Predictions of a model fitted to DFT for known or invented materials.

ML-DD-RSH-CAM run on Li8TiSbN2Cl3 [P21], Cl vacancy (remark: further charges may be stable) finished: transition level above valence band (0/-1) = 2.6 eV